| compound | symmetry | case | functional | heat of solution from its element [eV] |
|---|---|---|---|---|
| V | P6_3/mmc | P in dilute solid solution | ML-DFT-r2SCAN | -1.97 |